Predictions of a model fitted to DFT for materials that may not exist (not first-principles results)

At the ML-HSE06 + SOC level, the interface of Ge with AlAs0.8125P0.125Sb0.0625, pseudomorphic on Al0.375Ga0.625As(001) (remark: this method failed a lab check) shows a conduction band offset (AlAs0.8125P0.125Sb0.0625 relative to Ge) of -0.07 eV. At the ML-r²SCAN level, the (11-22) surface of HfTa2 (P63/mmc) shows a specific surface energy of 2.29 J/m2. According to ML-r2SCAN+rVV10, a (20-1)-oriented surface of GeRbS3Tl (C2/m, No. 12) has an ionization potential (IP) of 4.80 eV. At the ML-r2SCAN+rVV10 level, a (0001)-oriented surface of GeCH3 (P-3, No. 147) shows an ionization potential (IP) of 4.32 eV. According to ML-r²SCAN, Ca7Ce3Ga4Ni (P3m1) has an ωp of 1.01 eV. According to ML-r²SCAN, Ce6S14Si2Ti (P3, No. 143) has an elastic shear modulus of 32.6 GPa. According to ML-r2SCAN+rVV10 with HSE06 band edges, a cubic Cu(110) contact to trigonal SiO2(01-11), fit 2 (remark: this method failed a lab check) has a barrier height ΦBn of 3.61 eV. According to ML-r²SCAN, (B2O3)0.76(P2O5)0.24 glass (remark: a learned potential made the glass) has a static relative permittivity of 4.00.